Ga₈Ni₁₀SnPt₆ [C2/m, no. 12]; ML-r2SCAN meta-GGA; formation energy -0.41 eV/atom
Hf₃Zr₇TlC₉In [P3m1, no. 156]; ML-DFT (PBEsol); formation energy -0.88 eV/atom
Ca2CuMg3 [Cm]; ML-r2SCAN meta-GGA; formation energy -0.06 eV/atom
CuNi4Ag [I4mm]; ML-r2SCAN meta-GGA; formation energy 0.13 eV/atom
K6InP2 [I4/mcm]; ML-r2SCAN+rVV10; formation energy -0.35 eV/atom
NiRh₆Pt [P4/mmm, no. 123]; ML-r2SCAN meta-GGA; formation energy 0.02 eV/atom
LaSc₃In₁₀Pd [Cmcm, no. 63]; ML-r2SCAN meta-GGA; formation energy -0.50 eV/atom
Tl4Ga2B14C3 [P-43m]; ML-r2SCANh; formation energy 0.10 eV/atom